Neural-network predictions for possibly hypothetical materials.

ML-DFT (r2SCAN) run on Ti4AlC2 (Cmcm) (remark: without LO-TO splitting) finished: highest Γ-point phonon frequency = 655 cm-1
ML-DFT (r2SCAN) run on tetragonal LaBiV2O8 (I-4) (remark: without LO-TO splitting) finished: highest Γ-point phonon frequency = 844 cm-1
ML-r²SCAN+rVV10 run on orthorhombic Cs4CdSb2Br12 (Cmc21) (remark: without LO-TO splitting) finished: highest Γ-point phonon frequency = 213 cm-1
ML-r²SCAN+U run on VZn3As4F24 (P-1) (remark: without LO-TO splitting) finished: highest Γ-point phonon frequency = 695 cm-1
ML-DFT (r2SCAN) run on monoclinic SrP2O6 (P21/c) (remark: without LO-TO splitting) finished: highest Γ-point phonon frequency = 1296 cm-1
ML-r²SCAN+U run on Ba3La9Ti5Cr9FeO41 (R3) (remark: without LO-TO splitting) finished: highest Γ-point phonon frequency = 766 cm-1
ML-r²SCAN+rVV10 run on cubic RbCl (Fm-3m) (remark: without LO-TO splitting) finished: highest Γ-point phonon frequency = 132 cm-1
ML-DFT (r2SCAN) run on orthorhombic HfZn3 (Pmmn) (remark: without LO-TO splitting) finished: highest Γ-point phonon frequency = 215 cm-1
ML-r²SCANh run on orthorhombic InYN2 (Pna21) (remark: without LO-TO splitting) finished: highest Γ-point phonon frequency = 628 cm-1
ML-r²SCAN+rVV10 run on orthorhombic Ba2MgSbAs (Cmc21) (remark: without LO-TO splitting) finished: highest Γ-point phonon frequency = 241 cm-1
ML-hybrid DFT (HSE06) run on LiLaCu2B2Se6 (P-3) (remark: without LO-TO splitting) finished: highest Γ-point phonon frequency = 746 cm-1
ML-DFT (r2SCAN) run on rhombohedral Al7In6Ga18BN32 (R3m) (remark: without LO-TO splitting) finished: highest Γ-point phonon frequency = 811 cm-1
ML-r²SCAN+U run on monoclinic Li2MnSiO4 (Pc) (remark: without LO-TO splitting) finished: highest Γ-point phonon frequency = 921 cm-1
ML-r²SCAN+U run on tetragonal SbGeLaO6 (P42nm) (remark: without LO-TO splitting) finished: highest Γ-point phonon frequency = 780 cm-1
ML-r²SCAN+U run on tetragonal Ce2O2Te (I4/mmm) (remark: without LO-TO splitting) finished: highest Γ-point phonon frequency = 425 cm-1
ML-DFT (r2SCAN) run on rhombohedral Ba12ThZrPd12Pt12 (R-3) (remark: without LO-TO splitting) finished: highest Γ-point phonon frequency = 185 cm-1
ML-r²SCAN+U run on monoclinic RbAl3In3Fe4Cl18F4 (C2/c) (remark: without LO-TO splitting) finished: highest Γ-point phonon frequency = 610 cm-1
ML-DFT (r2SCAN) run on KMnP2O7 (Imma) (remark: without LO-TO splitting) finished: highest Γ-point phonon frequency = 1212 cm-1
ML-r²SCAN+D4 run on triclinic Bi3As5O12 (P1) (remark: without LO-TO splitting) finished: highest Γ-point phonon frequency = 792 cm-1
ML-r²SCAN+rVV10 run on NaBiO2 (I41/amd) (remark: without LO-TO splitting) finished: highest Γ-point phonon frequency = 419 cm-1
ML-DFT (r2SCAN) run on CaTiTeO6 (P-31c) (remark: without LO-TO splitting) finished: highest Γ-point phonon frequency = 719 cm-1
ML-DFT (r2SCAN) run on trigonal VSiW2 (P-3m1) (remark: without LO-TO splitting) finished: highest Γ-point phonon frequency = 385 cm-1
ML-DFT (r2SCAN) run on ZrZnBi2 (Pmmn) (remark: without LO-TO splitting) finished: highest Γ-point phonon frequency = 191 cm-1
ML-DFT (r2SCAN) run on orthorhombic Na4V2O7 (P212121) (remark: without LO-TO splitting) finished: highest Γ-point phonon frequency = 953 cm-1